Estimates from a network trained on simulations for materials that may not exist (not calculations):

Calculations on the interface of CdTe with Hg0.3125Zn0.375Cd0.3125Te on InSb(110) with ML-HSE06+SOC (remark: this method failed a lab check) yield an electron barrier from the first layer into the second of -0.4 eV. Calculations on YNiIn (P-62m) with ML-r2SCAN yield a shear modulus of 33 GPa. Calculations on Ta9Al4Si6Sn2W3 (Fd-3m) with ML-r²SCAN, from the Fermi surface yield a mean plasma frequency of 2.0 eV. Calculations on La0.5Bi0.5GaO3/CaSnO3 on LSAT(001) with an ML model of a dielectric-dependent hybrid+SOC (remark: this method failed a lab check) yield a hole barrier from the first layer into the second of 1.5 eV.